Machine-learning estimates, not calculations

ML-r²SCAN+rVV10 run on Co2Si(101) on Mo(110) finished: interfacial work of separation = 5.27 J/m^2